Learned estimates of DFT results for real and hypothetical materials

* SrCa8As6 (R-3): ML-r²SCAN+rVV10 shifted to the HSE06 gap predicted absorption edge offset above E_g 0.488 eV
* ZnZr2NiS6 (P1, no. 1): ML-r²SCAN+U shifted to the HSE06 gap predicted absorption edge offset above E_g 0.171 eV
* KZn(HCO2)3 (I-4, no. 82): ML-r²SCAN+U shifted to the HSE06 gap predicted absorption edge offset above E_g 0.129 eV
* Tl2SnGeBr6 (Cm, no. 8): ML-r²SCAN+rVV10 shifted to the HSE06 gap predicted absorption edge offset above E_g 0.146 eV
* Nd2Dy3Y5O15 (Pnma, no. 62): ML-r²SCAN+U shifted to the HSE06 gap (remark: 4f levels left out) predicted absorption edge offset above E_g 0.450 eV
* Sr3Y2LaCu3FeO12 (Amm2, no. 38): ML-r²SCAN+U shifted to the HSE06 gap predicted absorption edge offset above E_g 0.479 eV
* C12H10NiI2O6 (P-42m, no. 111): ML-r²SCAN+rVV10 shifted to the HSE06 gap predicted absorption edge offset above E_g 0.158 eV
* Rb3I2Cl (P-3m1, no. 164): ML-r²SCAN+rVV10 shifted to the HSE06 gap predicted absorption edge offset above E_g 0.058 eV
* K6Na4Al5F25 (P4/mmm, no. 123): ML-r²SCAN shifted to the HSE06 gap predicted absorption edge offset above E_g 0.453 eV
* Sc3Bi13W2O30 (R-3, no. 148): ML-r²SCAN shifted to the HSE06 gap predicted absorption edge offset above E_g 0.242 eV
* SrCd2O3 (Immm): ML-r²SCAN shifted to the HSE06 gap predicted absorption edge offset above E_g 1.167 eV
* ScTlCoMoBr6Cl5 (C2, no. 5): ML-r²SCAN+U+rVV10 shifted to the HSE06 gap predicted absorption edge offset above E_g 0.118 eV
* CoCrBr6 (C2, no. 5): ML-r²SCAN+U+rVV10 shifted to the HSE06 gap predicted absorption edge offset above E_g 0.187 eV
* NaLiGaH5 (P1, no. 1): ML-r²SCAN shifted to the HSE06 gap predicted absorption edge offset above E_g 0.378 eV
* Ca2BiAlS5 (Pnma, no. 62): ML-r²SCAN+rVV10 shifted to the HSE06 gap predicted absorption edge offset above E_g 0.195 eV
* CsLaZnS3 (Pna21, no. 33): ML-r²SCAN+rVV10 shifted to the HSE06 gap predicted absorption edge offset above E_g 0.186 eV